Estimated by a model fitted to DFT

compound; theory; remark; result
orthorhombic Ag2SO4 (011)/pyrochlore Gd2Ti2O7 (110); surrogate r2SCAN+rVV10; -; work of separation per unit area 0.97 J m-2
orthorhombic RuB2 (001)/rhombohedral Sb2Te3 (0001); surrogate r2SCAN+rVV10; this method failed a lab check: work of separation; work of separation per unit area 1.37 J m-2
tetragonal MnGa (001)/chalcopyrite-type ZnSnSb2 (100); surrogate r2SCAN+rVV10; this method failed a lab check: work of separation; work of separation per unit area 2.14 J m-2
bct In (101)/tetragonal InGaAs2 (112) [zincblende (110)]; surrogate r2SCAN+rVV10; this method failed a lab check: work of separation; work of separation per unit area 0.76 J m-2
monoclinic Pt6Si5 (001)/monoclinic Pd5B2 (100); surrogate r2SCAN+rVV10; -; work of separation per unit area 3.41 J m-2
bct In (101)/orthorhombic RuP2 (001); surrogate r2SCAN+rVV10; this method failed a lab check: work of separation; work of separation per unit area 1.98 J m-2
orthorhombic Pd3S (111)/P-AuBr (001); surrogate r2SCAN+rVV10; this method failed a lab check: work of separation; work of separation per unit area 0.65 J m-2
Ba (110)/PtCoO2 (01−12) (delafossite type) interface; surrogate r2SCAN+rVV10; this method has passed no lab check, and failed one on pairs that react; interface separation energy 2.31 J m-2
orthorhombic ZrGe2 (021)/body-centered cubic Na (110); surrogate r2SCAN+rVV10; -; work of separation per unit area 1.2 J m-2
rhombohedral Bi2Te2Se (0001)/rhombohedral Ca2PI (0001); surrogate r2SCAN+rVV10; -; work of separation per unit area 0.16 J m-2
cubic ThN (100)/B2 HoHg (111); surrogate r2SCAN+rVV10; -; work of separation per unit area 1.97 J m-2
cubic Fe3O4 (100)/chalcopyrite MgGeP2 (001); surrogate r2SCAN+rVV10; this method failed a lab check: work of separation; work of separation per unit area 1.33 J m-2
R-3m CsICl2(01-12) on P21/m TiS3(001); surrogate r2SCAN+rVV10; -; work of separation per unit area 0.17 J m-2
body-centered cubic Li (100)/cubic GaN (110); surrogate r2SCAN+rVV10; this method failed a lab check: work of separation; work of separation per unit area 1.99 J m-2
Fm-3m InTe(111) on P63/mmc GaSe(0001); surrogate r2SCAN+rVV10; this method failed a lab check: work of separation; work of separation per unit area 0.25 J m-2
trigonal Mg3Sb2 (0001)/orthorhombic Sn2S3 (001); surrogate r2SCAN+rVV10; -; work of separation per unit area 0.67 J m-2
orthorhombic InI (010)/trirutile-type Bi2MgO6 (110); surrogate r2SCAN+rVV10; -; work of separation per unit area 1.77 J m-2
P212121 As2O5(100) on F-43m ZnTe(100); surrogate r2SCAN+rVV10; -; work of separation per unit area 1.65 J m-2
trigonal NiTe2 (0001)/hexagonal MoN (10-11); surrogate r2SCAN+rVV10; -; work of separation per unit area 1.6 J m-2
CaCu5-type ThIr5 (10-10)/hexagonal HfB2 (0001); surrogate r2SCAN+rVV10; -; work of separation per unit area 6.15 J m-2
Fd-3m CoCr2O4(100) on Fm-3m Li2S(110); surrogate r2SCAN+rVV10; -; work of separation per unit area 1.68 J m-2
CsCl-type YAg (110)/hexagonal TaB2 (10-12); surrogate r2SCAN+rVV10; -; work of separation per unit area 3.34 J m-2
CuAu (101)/RhSi (110) (FeSi type) interface; surrogate r2SCAN+rVV10; this method has passed no lab check, and failed one on pairs that react; interface separation energy 2.61 J m-2
cubic SrPd2 (100)/body-centered cubic Mo (110); surrogate r2SCAN+rVV10; -; work of separation per unit area 3.04 J m-2
tetragonal TaRu (101)/cubic InSb (100); surrogate r2SCAN+rVV10; this method failed a lab check: work of separation; work of separation per unit area 2.26 J m-2
Pnma SrZnO2(001) on I41/amd HfSiO4(100); surrogate r2SCAN+rVV10; -; work of separation per unit area 2.38 J m-2
C2/m NbAs2(20-1) on Fm-3m Rb2O(100); surrogate r2SCAN+rVV10; this method failed a lab check: work of separation; work of separation per unit area 0.62 J m-2
Ce (001)/MoC (10−10) (tungsten carbide type) interface; surrogate r2SCAN+rVV10; this method has passed no lab check, and failed one on pairs that react; interface separation energy 4.19 J m-2
hexagonal MnSb (10-10)/cubic MgRh2O4 (100); surrogate r2SCAN+rVV10; this method failed a lab check: work of separation; work of separation per unit area 2.98 J m-2
cubic HoTl (100)/orthorhombic LaRh (001); surrogate r2SCAN+rVV10; -; work of separation per unit area 2.43 J m-2
tetragonal Ta3B2 (100)/cubic ZnSe2 (100); surrogate r2SCAN+rVV10; this method failed a lab check: work of separation; work of separation per unit area 3.19 J m-2
Pm-3m NbRh3(111) on Pm-3m ScRh3(100); surrogate r2SCAN+rVV10; -; work of separation per unit area 4.63 J m-2